Al4NiRhSc2 [Amm2, No. 38] by ML-r2SCAN meta-GGA => estimated band gap Eg 0.00 eV
non-crystalline Ge–Te–S (16 at.% Ge, 12 at.% Te and 72 at.% S) by ML-r2SCAN meta-GGA (remark: a learned potential made the glass) => static dielectric constant 7.42
Pd3NiCa2As4 [P-4m2, No. 115] by ML-r2SCAN meta-GGA => plasma frequency 3.98 eV
InxAl1−xN (x = 0.3125)–AlxGa1−xN (x = 0.5) heterointerface grown on In0.25Al0.125Ga0.625N(10−10) by ML-HSE06 with spin–orbit coupling (remark: this method failed a lab check) => valence band lineup (In0.3125Al0.6875N measured from Al0.5Ga0.5N) 0.05 eV